Calculated results with some random noise added

According to approximate HSE06, the nearest-neighbour configuration of the S_O substitutional defect and substitutional Ta on the Hf site in monoclinic HfO2 (space group P21/c) (remark: S_O–Ta_Hf(+5) may not be converged; the host may rearrange around S_O–Ta_Hf(+5); a level of S_O–Ta_Hf may be missing) has a transition level for +5/+3 relative to the VBM of 1.47 eV.